| Compound | Space group | System | Functional | Remark | (0/-) thermodynamic transition level above the valence band edge [eV] |
|---|---|---|---|---|---|
| Cd1 Hg1 Te2 | P3m1 | Li_Cd | ML-r²SCAN+rVV10 with HSE06 band edges | further charges may be stable | 0.03 |
| WOBr4 | I4 | N on O's site | ML-HSE06 | further charges may be stable | 0.73 |